Q: What does ML-r2SCAN+rVV10 give for amorphous silicon calcium boron oxynitride (Ca/(Si+Ca+B) = 0.15, B/(Si+Ca+B) = 0.04, N/(N+O) = 0.52) (remark: a learned potential made the glass)?
A: The formation energy is -1.97 eV/atom.

Task: estimate the ML-HSE06 result for Hg_Sb in half-Heusler YPtSb (remark: further charges may be stable).
Answer: transition level above valence band (0/-1) 0.01 eV

Task: estimate the ML-PBEsol result for a (121) slab of orthorhombic Na2CuN2 (Ibam).
Answer: surface energy 0.37 J/m2

Q: What does ML-r2SCAN give for hexagonal LaNiAl4Ge2 (P-6m2)?
A: The phonon-limited resistivity at 300 K is 20.1 μΩ cm.

Q: What does ML-r2SCAN with hybrid band edges give for a-Si0.8Mg0.2O1.8/GaN (remark: a learned potential made the glass; this method failed a lab check)?
A: The electron barrier is 3.75 eV.

Q: What does ML-r2SCAN give for the Ti3Re–a-Al2O3 interface (remark: a learned potential made the glass)?
A: The unrelaxed work of separation is 3.58 J/m².

Task: estimate the ML-r2SCAN+U+rVV10 result for a (010) slab of triclinic CoBi2S2O4F12 (P-1) (from the bulk band edges).
Answer: ionization energy 8.02 eV

Q: What does ML-r2SCAN give for monoclinic Y3Ni3Al8 (C2/m)?
A: The formation energy is -0.57 eV/atom.

Task: estimate the ML-r2SCAN result for a (10-10) slab of hexagonal Ga4SnC4 (P63mc).
Answer: surface energy 1.30 J/m2

Q: What does ML-PBEsol give for rhombohedral BiRh4 (R-3m)?
A: The phonon-limited resistivity at 300 K is 31.0 μΩ cm.

Task: estimate the ML-r2SCAN+rVV10 result for a (111) slab of cubic Pd7Al (Fm-3m).
Answer: surface energy 1.76 J/m2

Q: What does ML-r2SCAN+rVV10 give for In(101) in contact with MgTiO3(10−14) (ilmenite type) (remark: this method failed a lab check)?
A: The work of separation is 0.51 J/m².

Task: estimate the ML-r2SCAN and HSE06 result for monoclinic Ra2PrBiO6 (C2/m).
Answer: electronic permittivity 4.28

Q: What does ML-r2SCAN+U give for MnIn2GaO6 (P1) (remark: without LO-TO splitting)?
A: The highest zone-center phonon frequency is 662 cm-1.

Q: What does ML-r2SCAN give for a neutral Ag vacancy in CaAgSeF (P4/nmm) (Ag-rich)?
A: The formation energy is 0.64 eV.

Q: What does ML-r2SCAN give for a (101) slab of tetragonal BaCaTi2O6 (P4/mmm) (from the bulk band edges)?
A: The ionization energy is 5.81 eV.

Task: estimate the ML-PBEsol result for monoclinic Nb3Al4In4Fe3 (C2/m).
Answer: phonon-limited resistivity at 300 K 85 μΩ cm

Q: What does ML-r2SCAN with HSE06's shift give for a-Ga0.37Ge0.09As0.18Se0.36 (remark: a learned potential made the glass; this method failed a lab check)?
A: The predicted Tauc gap is 1.22 eV.

Task: estimate the ML-r2SCAN with HSE06's shift result for amorphous Si57B43 oxynitride with 36% N (remark: a learned potential made the glass; this method failed a lab check).
Answer: predicted Tauc gap 5.32 eV

Q: What does ML-r2SCAN give for a (110) slab of tetragonal Rb4TeO5 (I4)?
A: The ionization energy is 2.88 eV.

Task: estimate the ML-r2SCAN result for neutral V_Ir in orthorhombic Ho4Ge3Ir (Pmm2) (Ir-rich conditions).
Answer: formation energy 2.04 eV

Task: estimate the ML-r2SCAN result for a (100) slab of tetragonal Hf4NbSr4 (I4/m).
Answer: work function 2.63 eV

Q: What does ML-r2SCAN+rVV10 give for monoclinic Sr3Ga2Sb4 (C2/c)?
A: The formation energy is -0.85 eV/atom.

Q: What does ML-r2SCAN, quasi-harmonic to first order give for cubic Y6Mg23Si (Fm-3m)?
A: The mean linear thermal expansion at 300 K by r2SCAN is 16.0 10⁻⁶/K.